# Machine-learning estimates for possibly hypothetical materials (not simulated directly)

ML-r2SCAN+rVV10 run on Cs2Ag2ZrSe4 [C222], (010) face finished: ionization energy = 2.54 eV
ML-r2SCAN run on HfSn6Ge2O18 [C2], (001) face finished: ionization energy = 7.48 eV
ML-r2SCAN run on YAcN2 [Pna2_1], (120) face finished: ionization energy = 2.29 eV
ML-r2SCAN+rVV10 run on GeSeS [R3], (0001) face finished: ionization energy = 6.23 eV
ML-r2SCAN run on Hf2Ga2O7 [C2/m], (20-1) surface finished: ionization energy = 7.52 eV
ML-r2SCAN+rVV10 run on KGaSe2 [I-42d], (110) face finished: ionization energy = 5.21 eV
ML-r2SCAN+rVV10 run on Na3YSc2S6 [C2/m], (001) face finished: ionization energy = 3.23 eV
ML-r2SCAN run on B2Te3 [Cmc2_1], (110) face finished: ionization energy = 4.94 eV
ML-r2SCAN run on C10H16N10S2Zn [C2/c], (10-1) face finished: ionization energy = 6.08 eV
ML-r2SCAN run on Ba3Na2Mg3SnTe10 [P1], (01-1) face finished: ionization energy = 4.70 eV
ML-r2SCAN run on Ni4Ta2O9 [P-3c1], (01-12) face finished: ionization energy = 5.80 eV
ML-r2SCAN run on Ra2PrInSe5 [Cmc2_1], (110) face (remark: 4f levels left out) finished: ionization energy = 4.93 eV
ML-r2SCAN run on Ca3Nb2O8 [C2/m], (010) face finished: ionization energy = 5.98 eV
ML-r2SCAN+rVV10 run on TlBr [Pm-3m], (110) surface finished: ionization energy = 5.86 eV
ML-r2SCAN run on BaBeSbH [P3m1], (0001) surface finished: ionization energy = 2.88 eV
ML-r2SCAN run on Tm5Lu3O12 [R-3], (0001) face (remark: 4f levels left out) finished: ionization energy = 5.02 eV
ML-r2SCAN+rVV10 run on In2GeTe4 [Cmc2_1], (100) face finished: ionization energy = 5.16 eV
ML-r2SCAN run on NaYGeO4 [Pnma], (103) face finished: ionization energy = 5.91 eV
ML-r2SCAN+rVV10 run on Li7CaAl7O16 [P-1], (1-12) face finished: ionization energy = 5.25 eV
ML-r2SCAN+rVV10 run on Ca3BiP [R-3c], (0001) face finished: ionization energy = 3.30 eV
ML-r2SCAN+U run on CdZn7Ni8O16 [R-3m], (0001) surface finished: ionization energy = 4.69 eV
ML-r2SCAN run on Sr2Np2O7 [P2_1/m], (20-1) face finished: ionization energy = 4.04 eV
ML-r2SCAN run on La2FeN3 [C2/c], (010) face finished: ionization energy = 2.15 eV
ML-r2SCAN+rVV10 run on Sc2Sn6Te5Se4 [R3], (0001) surface finished: ionization energy = 4.87 eV